Calculated results with some random noise added

[approximate HSE06] monoclinic HfO2, nearest-neighbor pair of a Ta atom occupying a Hf site and substitutional Al on the Hf sublattice: location of ε(+1/0) above the valence band edge = 1.01 eV
[approximate HSE06] θ-Al2O3 (C2/m), Mg on Al's site next to interstitial H: +1/0 level, VBM-referenced = 0.45 eV
[approximate HSE06] hexagonal BN, complex of C replacing a N atom and Mg in place of one B atom: fixed-charge binding energy (q = 0) = 1.33 eV
[approximate HSE06] wurtzite GaN, Zn at a site normally held by Ga paired with the H interstitial at nearest-neighbour distance: E_B (neutral) = 4.06 eV